Surrogate-model predictions

estimated r2SCAN+rVV10 run on Pnma TiSi(210) on Fm-3m TbN(100) (remark: this method failed a lab check: work of separation) finished: work of separation = 2 J m⁻²
estimated r2SCAN+rVV10 run on thorium mononitride (100)/yttrium sesquicarbide (100) finished: work of separation = 2.02 J m⁻²
estimated r2SCAN+rVV10 run on rhodium(110)/Cu2CdSiTe4(103) (remark: this method failed a lab check: work of separation) finished: work of separation = 3.04 J m⁻²
estimated r2SCAN+rVV10 run on Pm-3n Nb3Ge(111) on Fd-3m LaMg2(111) finished: work of separation = 2.45 J m⁻²